A fitted model's guesses for possibly hypothetical materials (not first-principles results):

GaCrTe3 (Pnma), at 300 K / ML-r2SCAN meta-GGA / κ<sub>L</sub> (isotopically pure): 6 W/m·K
Al1 C1 O4 (Ama2), temperature: 300 / ML-r2SCAN meta-GGA / r2SCAN-BTE orientationally averaged lattice thermal conductivity at 300 K in the isotopically pure limit: 3 W/m·K
As1 O6 Sc1 Zn2 (P2<sub>1</sub>/c), at a temperature of 300 K / ML-r2SCAN meta-GGA / κ<sub>L</sub> (isotopically pure): 4 W/m·K
LaScMn2O7 (P31m), temperature: 300 / ML-r2SCAN meta-GGA / r2SCAN-BTE orientationally averaged lattice thermal conductivity at 300 K in the isotopically pure limit: 6 W/m·K
I12 Rb4 Sc3 Zn1 (P1) / ML-r2SCAN+rVV10 / r2SCAN-BTE orientationally averaged lattice thermal conductivity at 300 K in the isotopically pure limit: 0.30 W/m·K
C<sub>15</sub>H<sub>18</sub>INO (P-1), at a temperature of 300 K / ML-r2SCAN meta-GGA / κ<sub>L</sub> (isotopically pure): 1.2 W/m·K
Ce1 Cs2 P2 S7 (P-1), at a temperature of 300 K / ML-r2SCAN+rVV10 / κ<sub>L</sub> (isotopically pure): 0.7 W/m·K
Ca2Zr7O16 (R-3), temperature: 300 / ML-r2SCAN meta-GGA / r2SCAN-BTE orientationally averaged lattice thermal conductivity at 300 K in the isotopically pure limit: 5 W/m·K